Rough figures, taken from calculations and perturbed at random.

System: the interface of Ge on Si(110); functional: approximate r2SCAN; conduction band offset (Ge less Si): 0.04 eV.
Applied to the In0.25Ga0.75As-on-GaAs(001) heterointerface, approximate r2SCAN gives the conduction band offset (In0.25Ga0.75As less GaAs) as -0.2 eV.
The conduction band offset (GaAs less Ge) for the GaAs/Ge(110) heterointerface, according to approximate HSE06, is about 0.13 eV.
Approximate HSE06 predicts the conduction band offset (Si0.5Ge0.5 less Si) for the Si0.5Ge0.5/Si(110) heterointerface (remark: the alloy is an ordered stand-in) to be about 0.03 eV.
For reference, the approximate HSE06 conduction band offset (Ge less Si) for the Ge/Si(001) interface is 0.38 eV.
Property: conduction band offset (GaAs less Ge); system: the interface of GaAs on Ge(001); approximate HSE06 value: -0.24 eV.
